Compound & Symmetry & System & Method & Result \\
\hline
FeSc$_{3}$Ir & P$\bar{1}$ & - & ML-DFT (r2SCAN) & spin polarization at E$_{F}$ -5 % \\
La3GeS2 & Immm & - & ML-r2SCAN+rVV10 & interband ε$_{2}$ at 3 eV 6.55 \\
Ca2ScGaSe5 & Cmc21 & - & ML-r2SCAN+rVV10 and r2SCAN & m$_{pol}$ (holes) 1.19 m_0 \\
KZnPO$_{4}$ & Pnma & - & ML-r2SCAN shifted to the HSE06 gap & absorption coefficient at 589 nm from direct transitions 0.0 per μm \\
La$_{2}$WMoC$_{3}$ & Cm & - & ML-DFT (r2SCAN) & interband ε$_{2}$ at 2 eV 13.9 \\
Cu$_{2}$SiS$_{3}$(010) surface & Cc & from the bulk band edges & ML-r2SCAN+rVV10 & electron affinity (EA) 3.81 eV \\
PaZn2 & Imma & - & ML-DFT (r2SCAN) & CIE L* 83.0 \\
BiBSe$_{3}$ & Pnma & - & ML-rev-vdW-DF2 & theoretical density 6.18 g/cc \\